# Predictions of a model fitted to DFT for possibly hypothetical materials (not simulated directly)

[ML-r²SCAN, quasi-harmonic to first order] scandium nickel boride Sc4NiB14 (space group No. 12): r²SCAN orientation-averaged coefficient of linear thermal expansion at room temperature = 6.4 ppm/K
[ML-r²SCAN+U] AlSbO4 (space group No. 113): mean linear CTE at room temperature = 4.4 ppm/K
[ML-r²SCAN, quasi-harmonic to first order] manganese molybdenum oxide Mn2MoO5 (space group No. 62): r²SCAN orientation-averaged coefficient of linear thermal expansion at room temperature = 10.3 ppm/K
[ML-r²SCAN, quasi-harmonic to first order] TbB3O6 (space group No. 29): r²SCAN orientation-averaged coefficient of linear thermal expansion at room temperature = 5.7 ppm/K
[ML-r²SCAN, quasi-harmonic to first order] Na5Sr4TlAs5O16F7 (space group No. 2): r²SCAN orientation-averaged coefficient of linear thermal expansion at room temperature = 18.8 ppm/K
[ML-DFT (r2SCAN)] V4Al2CN (space group P-3m1): mean linear CTE at room temperature = 7.2 ppm/K
[ML-DFT (r2SCAN)] beryllium phosphide BeP2 (space group No. 14): mean linear CTE at room temperature = 5.2 ppm/K
[ML-DFT (r2SCAN)] Ti3GeC2 MAX phase: mean linear CTE at room temperature = 7.3 ppm/K
[ML-DFT (r2SCAN)] Zr6C2As (space group I4/mmm): mean linear CTE at room temperature = 6.4 ppm/K
[ML-DFT (r2SCAN)] vanadium telluride V5Te4 (space group No. 12): mean linear CTE at room temperature = 13.5 ppm/K
[ML-r²SCAN, quasi-harmonic to first order] TiHfGe (space group P-62m): r²SCAN orientation-averaged coefficient of linear thermal expansion at room temperature = 8.0 ppm/K
[ML-r²SCAN, quasi-harmonic to first order] tungsten boride WB (space group No. 63): r²SCAN orientation-averaged coefficient of linear thermal expansion at room temperature = 5.7 ppm/K
[ML-DFT (r2SCAN)] Nb4C3O2 (space group Cm): mean linear CTE at room temperature = 6.0 ppm/K
[ML-r²SCAN, quasi-harmonic to first order] Hf2TiAl5CrFe5 (space group No. 87): r²SCAN orientation-averaged coefficient of linear thermal expansion at room temperature = 9.4 ppm/K
[ML-r²SCAN, quasi-harmonic to first order] bismuth zirconium oxide Bi2ZrO5 (space group No. 59): r²SCAN orientation-averaged coefficient of linear thermal expansion at room temperature = 7.9 ppm/K
[ML-r²SCAN, quasi-harmonic to first order] sodium magnesium zirconium sulfide Na2MgZrS4 (space group No. 10): r²SCAN orientation-averaged coefficient of linear thermal expansion at room temperature = 20.9 ppm/K
[ML-DFT (r2SCAN)] cobalt bismuth sulfide CoBi2S4 (space group No. 227): mean linear CTE at room temperature = 10.4 ppm/K
[ML-DFT (r2SCAN)] gallium actinium oxide GaAcO3 (space group No. 155): mean linear CTE at room temperature = 9.5 ppm/K
[ML-r²SCAN, quasi-harmonic to first order] V6Ag4PdRh2 (space group I4/m): r²SCAN orientation-averaged coefficient of linear thermal expansion at room temperature = 12.1 ppm/K
[ML-r²SCAN, quasi-harmonic to first order] Hf4Pb2C3 (space group P-3m1): r²SCAN orientation-averaged coefficient of linear thermal expansion at room temperature = 8.8 ppm/K
[ML-r²SCAN, quasi-harmonic to first order] tantalum niobium nitride TaNb6N9 (space group No. 87): r²SCAN orientation-averaged coefficient of linear thermal expansion at room temperature = 6.7 ppm/K
[ML-DFT (r2SCAN)] zirconium aluminum carbide ZrAl4C4 (space group No. 164): mean linear CTE at room temperature = 5.9 ppm/K
[ML-r²SCAN, quasi-harmonic to first order] hafnium zinc boride Hf2ZnB2 (space group No. 187): r²SCAN orientation-averaged coefficient of linear thermal expansion at room temperature = 8.1 ppm/K
[ML-r²SCAN, quasi-harmonic to first order] Ti2Zn3Au3 intermetallic (space group No. 164): r²SCAN orientation-averaged coefficient of linear thermal expansion at room temperature = 14.6 ppm/K
[ML-r²SCAN+rVV10] AlGaSb2 (space group I-42d): mean linear CTE at room temperature = 5.4 ppm/K
[ML-DFT (r2SCAN)] ordered Ba0.5Sr0.5O (space group No. 141): mean linear CTE at room temperature = 14.6 ppm/K
[ML-r²SCAN, quasi-harmonic to first order] vasilite (Pd16S7): r²SCAN orientation-averaged coefficient of linear thermal expansion at room temperature = 11.1 ppm/K
[ML-r²SCAN, quasi-harmonic to first order] Cd2SiO4 (space group No. 7): r²SCAN orientation-averaged coefficient of linear thermal expansion at room temperature = 3.9 ppm/K
[ML-r²SCAN, quasi-harmonic to first order] zinc manganese nitride ZnMn3N2 (space group No. 194): r²SCAN orientation-averaged coefficient of linear thermal expansion at room temperature = 12.8 ppm/K
[ML-r²SCAN+rVV10] mercury aluminum telluride HgAl2Te4 (space group No. 121): mean linear CTE at room temperature = 8.1 ppm/K
[ML-r²SCAN+rVV10, quasi-harmonic to first order] ZnAlAsTe (space group No. 160): r²SCAN orientation-averaged coefficient of linear thermal expansion at room temperature = 6.0 ppm/K
[ML-DFT (r2SCAN)] aluminum zirconium selenide AlZr4Se8 (space group No. 5): mean linear CTE at room temperature = 10.5 ppm/K